Estimates from a network trained on simulations for materials that may not exist.

According to ML-r2SCAN+rVV10, orthorhombic LaSbTe6 (space group Amm2) has an ε2 at 1 eV excluding the intraband (Drude) term of 27.0. At the ML-r2SCAN meta-GGA level, cubic Li7Ni7PtS (space group Pm-3m) shows an ε2 at 1 eV excluding the intraband (Drude) term of 33.6. According to ML-r2SCAN meta-GGA, rhombohedral Ca12Al9V3Co4Ge8 (space group R3m) has an ε2 at 1 eV excluding the intraband (Drude) term of 20.5. According to ML-r2SCAN meta-GGA, Y8SiSb4S3 (space group R-3m) has an ε2 at 1 eV excluding the intraband (Drude) term of 4.95. According to ML-r2SCAN meta-GGA, Fe2CoBi18Se19 (space group P63mc) has an ε2 at 1 eV excluding the intraband (Drude) term of 9.0. At the ML-r2SCAN meta-GGA level, YCu3Mg2 (space group P6/mmm) shows an ε2 at 1 eV excluding the intraband (Drude) term of 28.7. At the ML-r2SCAN meta-GGA level, Ba4Al3V3In2 (space group P1) shows an ε2 at 1 eV excluding the intraband (Drude) term of 25.0. According to ML-r2SCAN meta-GGA, tetragonal SrFe4F6 (space group I-42m) has an ε2 at 1 eV excluding the intraband (Drude) term of 1.28. At the ML-r2SCAN meta-GGA level, hexagonal LaZrCo3 (space group P63/mmc) shows an ε2 at 1 eV excluding the intraband (Drude) term of 38.5. At the ML-r2SCAN meta-GGA level, rhombohedral VMn11Ga2Al2 (space group R-3m) shows an ε2 at 1 eV excluding the intraband (Drude) term of 25.0. At the ML-r2SCAN meta-GGA level, orthorhombic CaV4Ga (space group Cmmm) shows an ε2 at 1 eV excluding the intraband (Drude) term of 30.2. According to ML-r2SCAN meta-GGA, tetragonal Y2GaNiO (space group P4/mmm) has an ε2 at 1 eV excluding the intraband (Drude) term of 22.7. At the ML-r2SCAN meta-GGA level, monoclinic Zr2CuAl2 (space group C2/c) shows an ε2 at 1 eV excluding the intraband (Drude) term of 36.1. At the ML-r2SCAN meta-GGA level, monoclinic PdBi3 (space group P2/c) shows an ε2 at 1 eV excluding the intraband (Drude) term of 52.9. According to ML-r2SCAN meta-GGA, tetragonal Ni2LaGaO (space group P4/mmm) has an ε2 at 1 eV excluding the intraband (Drude) term of 23.5. At the ML-r2SCAN meta-GGA level, tetragonal Ta2Ti3NbZn4 (space group I4/mmm) shows an ε2 at 1 eV excluding the intraband (Drude) term of 36.9. At the ML-r2SCAN meta-GGA level, rhombohedral BaPd2In (space group R-3m) shows an ε2 at 1 eV excluding the intraband (Drude) term of 13.2. At the ML-r2SCAN+rVV10 level, monoclinic Pt2AsO6 (space group C2/m) shows an ε2 at 1 eV excluding the intraband (Drude) term of 2.95. At the ML-r2SCAN meta-GGA level, tetragonal MnAuSi2 (space group P4/mmm) shows an ε2 at 1 eV excluding the intraband (Drude) term of 38.2. According to ML-r2SCAN meta-GGA, orthorhombic Hf2Ir3Ag3 (space group Pmmm) has an ε2 at 1 eV excluding the intraband (Drude) term of 29.3. At the ML-r2SCAN meta-GGA level, cubic Ba2NiMoAl6 (space group Fm-3m) shows an ε2 at 1 eV excluding the intraband (Drude) term of 13.8. According to ML-r2SCAN meta-GGA, tetragonal LaPd9Bi2 (space group P4/mmm) has an ε2 at 1 eV excluding the intraband (Drude) term of 36.6. At the ML-r2SCAN meta-GGA level, tetragonal Sr4Mn2Sb8Pd2Au11 (space group P-4m2) shows an ε2 at 1 eV excluding the intraband (Drude) term of 21.3. According to ML-r2SCAN meta-GGA, orthorhombic Nb4Sn2Ir2Pd15 (space group Pmmm) has an ε2 at 1 eV excluding the intraband (Drude) term of 44.6. At the ML-r2SCAN+rVV10 level, hexagonal Y4BiAs3 (space group P63/mmc) shows an ε2 at 1 eV excluding the intraband (Drude) term of 10.3. According to ML-r2SCAN meta-GGA, orthorhombic MgAg2Au2In (space group Pmc21) has an ε2 at 1 eV excluding the intraband (Drude) term of 43.3. According to ML-r2SCAN meta-GGA, tetragonal ScY2Au (space group P4mm) has an ε2 at 1 eV excluding the intraband (Drude) term of 33.1. According to ML-r2SCAN meta-GGA, tetragonal ScTa3C4 (space group I4mm) has an ε2 at 1 eV excluding the intraband (Drude) term of 13.0. According to ML-r2SCAN meta-GGA, tetragonal PrNd3 (space group I4/mmm) has an ε2 at 1 eV excluding the intraband (Drude) term of 43.5. At the ML-r2SCAN meta-GGA level, trigonal YMnPd2Ga2 (space group P-3m1) shows an ε2 at 1 eV excluding the intraband (Drude) term of 30.2. At the ML-r2SCAN meta-GGA level, monoclinic ordered IrGe0.5Si0.5 (space group P21/m) shows an ε2 at 1 eV excluding the intraband (Drude) term of 8.5. According to ML-r2SCAN meta-GGA, cubic Pd3HfF8 (space group Pm-3m) has an ε2 at 1 eV excluding the intraband (Drude) term of 0.88.